Machine-learning estimates, not calculations

Compound; Symmetry; Case; Theory; Result
GaAs; -; vacancy–iron complex (v_As–Fe_Ga); ML-predicted hybrid DFT (HSE06); binding energy E_b (energy released on pairing) for Fermi level at the conduction band minimum 0.46 eV
2H-MoS2; -; iodine–beryllium complex (I_S–Be_Mo); ML-estimated hybrid DFT (HSE06); binding energy E_b (energy released on pairing) for Fermi level at the valence band maximum 0.9 eV
cubic Sc2O3; Ia-3; vacancy–calcium complex (v_O–Ca_Sc); ML-predicted hybrid DFT (HSE06); binding energy E_b (energy released on pairing) for (Ca_Sc–v_O)^0 from Ca_Sc^- + v_O^+ 0.45 eV
HfSiO4; I41/amd; Al on Si's site next to Sn on Si's site; ML-hybrid DFT (HSE06); binding energy E_b (energy released on pairing) for Fermi level at the conduction band minimum -0.43 eV
baddeleyite (ZrO2); -; scandium–potassium complex (Sc_Zr–K_Zr); surrogate hybrid DFT (HSE06); binding energy E_b (energy released on pairing) for Fermi level in the middle of the gap -0.35 eV
β-Ga2O3; C2/m; Ba on Ga's site next to interstitial Cr; ML-hybrid DFT (HSE06); binding energy E_b (energy released on pairing) for (Ba_Ga–Cr_i)^3+ from Ba_Ga^0 + Cr_i^3+ 0.7 eV
InGaZnO4; P2/m; B on Ga's site next to a vacancy of In, an ordered alloy; estimated hybrid DFT (HSE06); binding energy E_b (energy released on pairing) for (B_Ga–v_In)^+ from B_Ga^+ + v_In^0 0.76 eV
3C-SiC; -; iron–niobium complex (Fe_i–Nb_Si); ML-predicted hybrid DFT (HSE06); binding energy E_b (energy released on pairing) for (Nb_Si–Fe_i)^2+ from Nb_Si^+ + Fe_i^+ -0.06 eV
alpha-quartz SiO2; P3221; Li on Si's site next to Nb on Si's site; ML-predicted hybrid DFT (HSE06); binding energy E_b (energy released on pairing) for (Li_Si–Nb_Si)^- from Li_Si^2- + Nb_Si^+ 2.93 eV
GaP; -; silicon–beryllium complex (Si_Ga–Be_Ga); surrogate hybrid DFT (HSE06); binding energy E_b (energy released on pairing) for neutral defects 2.58 eV
m-HfO2; -; copper–carbon complex (Cu_i–C_i); surrogate hybrid DFT (HSE06); binding energy E_b (energy released on pairing) for (C_i–Cu_i)^2- from C_i^2- + Cu_i^0 1.42 eV
Si; -; iron–selenium complex (Fe_i–Se_Si); ML-estimated hybrid DFT (HSE06); binding energy E_b (energy released on pairing) for (Se_Si–Fe_i)^0 from Se_Si^0 + Fe_i^0 0.57 eV
β-Si3N4; P63/m; Nb on Si's site next to interstitial O; surrogate hybrid DFT (HSE06); binding energy E_b (energy released on pairing) for (Nb_Si–O_i)^2- from Nb_Si^0 + O_i^2- 1.08 eV
GaN; -; chlorine–lithium complex (Cl_i–Li_Ga); ML-estimated hybrid DFT (HSE06); binding energy E_b (energy released on pairing) for Fermi level at the valence band maximum 2.01 eV
alpha-Al2O3; -; fluorine–barium complex (F_O–Ba_Al); ML-estimated hybrid DFT (HSE06); binding energy E_b (energy released on pairing) for (Ba_Al–F_O)^+ from Ba_Al^0 + F_O^+ 0.87 eV
ZnSe; -; lanthanum–arsenic complex (La_Zn–As_Zn); surrogate hybrid DFT (HSE06); binding energy E_b (energy released on pairing) for (As_Zn–La_Zn)^2+ from As_Zn^+ + La_Zn^+ -0.07 eV
ceria (CeO2); Fm-3m; hydrogen–magnesium complex (H_i–Mg_Ce); estimated hybrid DFT (HSE06); binding energy E_b (energy released on pairing) for (Mg_Ce–H_i)^- from Mg_Ce^2- + H_i^+ 0.93 eV
α-SnO; P4/nmm; As on Sn's site next to B on Sn's site; ML-estimated hybrid DFT (HSE06); binding energy E_b (energy released on pairing) for (As_Sn–B_Sn)^0 from As_Sn^+ + B_Sn^- 0.48 eV
quartz-type GeO2; -; hydrogen–chromium complex (H_i–Cr_i); ML-predicted hybrid DFT (HSE06); binding energy E_b (energy released on pairing) for (Cr_i–H_i)^0 from Cr_i^0 + H_i^0 1.7 eV
zincblende Si0.5Ge0.5; F-43m; iodine–boron complex (I_Si–B_Ge), compositionally ordered alloy; surrogate hybrid DFT (HSE06); binding energy E_b (energy released on pairing) for Fermi level in the middle of the gap 0.72 eV
ZnTe; -; silicon–indium complex (Si_Te–In_Zn); ML-predicted hybrid DFT (HSE06); binding energy E_b (energy released on pairing) for neutral defects 1.94 eV
ZnO; -; lithium–gallium complex (Li_i–Ga_Zn); ML-estimated hybrid DFT (HSE06); binding energy E_b (energy released on pairing) for neutral defects -0.56 eV
CuAu-I ordered In0.5Ga0.5As; -; zirconium–beryllium complex (Zr_In–Be_In), compositionally ordered alloy; ML-predicted hybrid DFT (HSE06); binding energy E_b (energy released on pairing) for neutral defects 0.87 eV
Si2N2O; Cmc21; Se on O's site next to interstitial Co; surrogate hybrid DFT (HSE06); binding energy E_b (energy released on pairing) for neutral defects 0.62 eV